Estimates, from a fitted model

# ML-estimated refractive index; ML-estimated highest optical mode frequency [cm⁻¹]; ML-estimated band gap [electronvolts]; ML-estimated formation enthalpy [eV/atom]
CsCl0.4Br0.6: 1.68, 107, 7.2, -2.2
Tb3In5O12 [No. 230]: 2.00, 671, 3.5, -2.7
NdGaS3: 2.67, 382, 2.3, -1.7
CsMgAgI6: 2.01, 230, 2.6, -0.9
K0.26Rb0.74GaF4: 1.42, 604, 8.3, -3.1
AlFeH4Br3N2: 1.82, 2359, 3.0, -0.8
Na2Mn2S3O12 [No. 198]: 1.57, 1237, 5.7, -1.9
SrNaZrF7: 1.44, 578, 8.5, -3.9
KTaSe2O7: 1.85, 933, 4.5, -1.8
H2Se: 1.84, 3077, 4.2, -0.06
CaGe2(BO4)2: 1.70, 1123, 5.6, -2.5
Ge0.81Si0.19O2: 1.70, 1045, 5.5, -2.2
Tl3CrO8: 2.49, 876, 1.9, -1.1
F6N2Rb8Si: 1.55, 707, 3.0, -2.1
Cs2Mg2S3O12: 1.55, 1276, 7.5, -2.2
ZnRh0.8Ir1.2O4: 2.58, 640, 2.0, -1.1